Estimates for ideal, clean interfaces

cubic Mo3Si (100) deposited on hexagonal Pm (0001)
functional: ML-predicted r²SCAN+rVV10
work of separation W_sep: 3.13 J/m^2

monoclinic Pt6Si5 (001) deposited on cubic Sc3InN (110)
functional: ML-predicted r²SCAN+rVV10
work of separation W_sep: 3.38 J/m^2

hexagonal Mg (10-10) deposited on monoclinic HfSe3 (001)
functional: ML-predicted r²SCAN+rVV10
remark: this method failed a lab check: work of separation
work of separation W_sep: 0.99 J/m^2

orthorhombic LaYO3 (110) deposited on cubic TiNiSn (110)
functional: ML-predicted r²SCAN+rVV10
work of separation W_sep: 1.61 J/m^2

P-3m1 Ni2In3(0001) on R-3m Al4C3(0001)
functional: ML-predicted r²SCAN+rVV10
remark: this method failed a lab check: work of separation
work of separation W_sep: 0.83 J/m^2

cubic Fe (110) deposited on inverse perovskite Ti3InN (100)
functional: ML-predicted r²SCAN+rVV10
work of separation W_sep: 4.13 J/m^2

hexagonal Zn (0001) deposited on orthorhombic MoGe2 (001)
functional: ML-predicted r²SCAN+rVV10
work of separation W_sep: 2.47 J/m^2

Fm-3m GeTe(100) on R-3m KLaS2(10-11)
functional: ML-predicted r²SCAN+rVV10
work of separation W_sep: 0.48 J/m^2

cubic NaF (100) deposited on tetragonal AgLaOS (001)
functional: ML-predicted r²SCAN+rVV10
work of separation W_sep: 0.46 J/m^2

monoclinic CoGe (100) deposited on cubic HfW2 (111)
functional: ML-predicted r²SCAN+rVV10
work of separation W_sep: 4.48 J/m^2

R-3m Ti8C5(01-12) on I4/m Ba2CaWO6(110)
functional: ML-predicted r²SCAN+rVV10
remark: this method failed a lab check: work of separation
work of separation W_sep: 2.76 J/m^2

ζ-Fe2N-type W2C (101) deposited on trigonal ThCu2P2 (0001)
functional: ML-predicted r²SCAN+rVV10
remark: this method failed a lab check: work of separation
work of separation W_sep: 2.92 J/m^2

P-3m1 Ta2C(0001) on C2/m NbTe2(20-1)
functional: ML-predicted r²SCAN+rVV10
work of separation W_sep: 2.01 J/m^2

tetragonal NbAs (101) deposited on tetragonal Hf3Ge2 (111)
functional: ML-predicted r²SCAN+rVV10
work of separation W_sep: 3.44 J/m^2

P63/mmc Ru(0001) on C2/m Ta2Te3(20-1)
functional: ML-predicted r²SCAN+rVV10
work of separation W_sep: 1.45 J/m^2

P6/mmm ScB2(10-11) on Imma BaAg2(112)
functional: ML-predicted r²SCAN+rVV10
work of separation W_sep: 1.74 J/m^2